formula  symmetry  method  result
SnAgGa6  P4/mmm  ML-r²SCAN  ε″ (interband, 1.5 eV) 40.5
Al0.1875Ga0.8125Sb/In0.8125Ga0.1875As interface on GaSb(001)  -  ML-HSE06 + SOC  predicted energy gap of In0.8125Ga0.1875As 0.244 eV
BiTlF4  P21/c  ML-r²SCAN  integrated intensity of the strongest infrared absorption band 373 km/mol
BiCa3I3  P63/mmc  ML-r²SCAN+rVV10 shifted to the HSE06 gap  double refraction for 589 nm light 0.145